{"compound": "Sr2Zn5Si", "space_group": "#63", "method": "ML-DFT (r2SCAN)", "hydrostatic bulk modulus [GPa]": 54}
{"compound": "SrGe2O5", "space_group": "#15", "method": "ML-DFT (r2SCAN)", "strongest infrared line [cm-1]": 622}
{"compound": "amorphous Ga37.45Sn1.59Zn0.8O60.16", "method": "ML-r²SCAN+rVV10", "remark": "a learned potential made the glass", "mean bond length [Å]": 1.91}
{"compound": "Ba8Sr4Fe2Si4As15", "space_group": "#119", "method": "ML-r²SCAN+rVV10", "absorption of a small sphere in water (400 to 700 nm) [μm²/μm³]": 8.3}
{"compound": "Cd2GeP4", "space_group": "#62", "system": "N(P)", "method": "ML-DD-RSH-CAM", "remark": "further charges may be stable", "transition level below conduction band (+1/0) [eV]": 1.3}
{"compound": "UPd4P2", "space_group": "#136", "method": "ML-DFT (r2SCAN)", "interband ε2 (2 eV)": 17}
{"compound": "K2Be3Po4", "space_group": "#13", "method": "ML-r²SCAN+SOC", "valence spin splitting coefficient α [eV Å]": 0.000}
{"compound": "Al24TiGe5O48", "space_group": "P2/m", "method": "ML-r²SCANh", "density [g/cm³]": 3.9}
{"compound": "O4H4B2N20", "space_group": "P-1", "method": "ML-r²SCAN+rVV10 shifted to the HSE06 gap", "onset of direct absorption at 1 per μm [eV]": 3.7}
{"compound": "Ca2Zr6Co3Cu2Ni9", "space_group": "#12", "method": "ML-DFT (r2SCAN)", "rms Fermi velocity [×10⁵ m/s]": 2.2}
{"compound": "Rh3Ga", "space_group": "#29", "method": "ML-DFT (r2SCAN)", "interband ε2 (0.75 eV)": 86}
{"compound": "UBiW6O22", "space_group": "P63/m", "method": "ML-r²SCAN+U", "Debye temperature [K]": 270}
{"compound": "ordered AlZnSbSe0.25S0.75", "space_group": "#160", "method": "ML-r²SCAN+rVV10 and r²SCAN", "electron polaron mass [m_e]": 0.22}
{"compound": "Sc5Ag6La", "space_group": "#10", "method": "ML-DFT (r2SCAN)", "least unscreened plasma energy over polarisations [eV]": 3.4}
{"compound": "Na3Y(PO4)2", "space_group": "#186", "method": "ML-r²SCAN shifted to the HSE06 gap", "Abbe number": 69}
{"compound": "Tl3MnF7", "space_group": "#8", "method": "ML-hybrid DFT (HSE06)", "refractive index": 1.8}
{"compound": "Ag5Ba6", "space_group": "#12", "method": "ML-DFT (r2SCAN)", "mean interband ε2 from 800 to 2500 nm": 27}
{"compound": "interface between Ni2In and aluminum arsenide (001)", "method": "ML-r²SCAN with HSE06 band edges", "remark": "this method failed a lab check", "hole barrier [eV]": 1.1}
{"compound": "copper(II) pyroarsenate", "space_group": "#12", "method": "ML-DFT (r2SCAN)", "predicted least direct gap [eV]": 1.5}
{"compound": "Zr13UB2N10", "space_group": "#12", "system": "neutral V(N)", "method": "ML-DFT (r2SCAN)", "change of the net moment by a vacancy [μB]": 0.01}
{"compound": "C4H2CuN2O2", "space_group": "#15", "method": "ML-r²SCAN+rVV10 shifted to the HSE06 gap", "refractive index at 589 nm (along c)": 1.9}
{"compound": "Ba21AlNi3Rh5Au9", "space_group": "Cm", "method": "ML-DFT (r2SCAN)", "states at Fermi level [per eV per atom]": 0.56}
{"compound": "Y3Ag4ScTe8", "space_group": "R-3m", "method": "ML-r²SCAN+rVV10 shifted to the HSE06 gap", "onset of direct absorption at 10 per μm [eV]": 2.2}
{"compound": "La2MgSnO6", "space_group": "#6", "method": "ML-hybrid DFT (HSE06)", "net moment [μB per atom]": 0.00}
{"compound": "Ca2Hf2GaCu7", "space_group": "#10", "method": "ML-DFT (r2SCAN)", "plasmonic quality −ε1/ε2 at 633 nm": 0.4}
{"compound": "CsLa5Cu12Ge12", "space_group": "#13", "method": "ML-DFT (r2SCAN)", "cohesive energy [eV/atom]": 4.2}
{"compound": "Hg2In2Se3S", "space_group": "C2", "system": "at 300 K", "method": "ML-DFT (r2SCAN)", "isochoric heat capacity [MJ/(m³ K)]": 1.4}
{"compound": "ordered AlSi0.6Ge0.4RuRh", "space_group": "#2", "method": "ML-DFT (r2SCAN)", "resistivity times mean free path [×10⁻¹⁶ Ω m²]": 22}
{"compound": "ScIr2ZnGe2", "space_group": "#164", "method": "ML-DFT (r2SCAN)", "states at the Fermi level [per eV per atom]": 0.38}
{"compound": "Sb4La3Se", "space_group": "Cmmm", "method": "ML-r²SCAN+rVV10", "resistivity times mean free path along best axis [×10⁻¹⁶ Ω m²]": 18}
{"compound": "SrMnIrO6", "space_group": "#149", "method": "ML-r²SCAN+U", "largest spin moment within a sphere [μB]": 2.6}
{"compound": "Ca3Ni2AuPt6", "space_group": "#166", "method": "ML-DFT (r2SCAN)", "states at Fermi level [per eV per atom]": 0.48}